All results below come from a machine-learned surrogate that estimates what the named method would give; none is a calculation or measurement. Some random noise has been added.

Turning to a substitutional gallium atom placed at the Hf3Si2-on-Ge(111) interface (remark: an idealized interface), the estimated r2SCAN meta-GGA segregation energy per dopant atom amounts to -0.42 eV.
Within the estimated HSE06 hybrid DFT approximation, the binding energy (> 0 is attractive) for neutral defects for a defect pair of barium substituting for zinc and phosphorus substituting for zinc (BaZn–PZn) in zinc blende ZnSe (#216) takes the value 1.2 eV.
Turning to the YGa6 (relaxed from COD 1523759)/Si(111) interface with a single oxygen interstitial (remark: an idealized interface), the estimated r2SCAN meta-GGA energy of segregation (dopant at the optimal interface site minus dopant in the semiconductor) amounts to about -0.34 eV.
For a system consisting of LaOBr(001) (matlockite structure) coated with Ag(111), with 1.2e15 chlorine atoms per square centimetre at the boundary (remark: not checked against measurements), the estimated r2SCAN meta-GGA relaxed work of separation (impurity left on the energetically preferred surface) is 0.1 J/m^2.
For the Eb for neutral pair from neutral constituents (energy released on pairing) of oxygen-site chlorine adjacent to the tantalum interstitial in cubic copper(I) oxide (Pn-3m, No. 224), estimated HSE06 hybrid DFT yields 0.1 eV.
Modelling vanadium on Al's site next to interstitial Ta in rhombohedral LaAlO3 (R-3c) with estimated HSE06 hybrid DFT, one finds that the binding energy (neutral pair from neutral constituents, energy cost of separating the pair) is 3.20 eV.
Estimated HSE06 hybrid DFT pairing energy (neutral defects, energy cost of separating the pair) for Sr on Ge's site next to interstitial B in diamond-cubic Ge (Fd-3m): 2.6 eV.
The short answer is that the estimated r2SCAN meta-GGA interfacial dopant segregation energy for one nitrogen atom in place of a host Si atom at the interface of LaIr2 (relaxed from COD 2310884) on SiGe(001) (remark: an idealized interface) is -3.5 eV.
As for a nearest-neighbor Ti_Ge–H_Ge pair in Ge, the Eb for neutral defects (> 0 is attractive) with estimated HSE06 hybrid DFT comes out at 1.83 eV.
Estimated HSE06 hybrid DFT puts the association energy (neutral pair from neutral constituents, energy released on pairing) for the Au–Pd complex (Au_i–Pd_Zn) in wurtzite zinc(II) oxide (#186) at 3.3 eV.
Based on estimated r2SCAN+rVV10, the relaxed separation energy per unit area for Au(001) on VN(110) (rock salt structure) with a sheet density of 1.1e15 zirconium atoms per cm² trapped beneath the film (remark: this method has passed no lab check, and failed one on pairs that react) is estimated at 4.31 J/m^2.
We consider one fluorine atom in an interstitial position bound to a vacancy whose nearest neighbours include one Ge in diamond cubic Si (Fd-3m) (remark: all defects neutral), for which the estimated HSE06 hybrid DFT interstitial-to-cluster binding energy is about 3.1 eV.
For a silver interstitial neighboring a gallium-for-germanium substitution in zinc-blende GeSi (F-43m, no. 216, an ordered alloy), the estimated HSE06 hybrid DFT Eb for neutral defects (positive if bound) is about 1.3 eV.
Estimated relaxed work of separation for Cu(001) bonded to V2C(111) (ζ-Fe2N structure) with oxygen at a dose of 3.4e14 cm^-2 in between (remark: this method has passed no lab check, and failed one on pairs that react) (estimated r2SCAN+rVV10): 2.3 J/m^2.
Modelling a vacancy decorated with two Bi and one N on adjacent substitutional sites in diamond-cubic germanium (#227) with estimated HSE06 hybrid DFT, one finds that the total complex binding energy (summed formation energies of the neutral constituents minus that of the neutral cluster) is about 4.95 eV.
We report the estimated HSE06 hybrid DFT binding energy for neutral defects (positive if bound) for a sodium–ruthenium defect pair (Na_i–Ru_i) in Ge as 1.3 eV.
The entry for a Pt-on-Zn substitution complexed with a S-on-O substitution in wurtzite zinc oxide (P63mc, #186) records the estimated HSE06 hybrid DFT binding energy (positive if they attract) (between neutral defects) as about 0.5 eV.
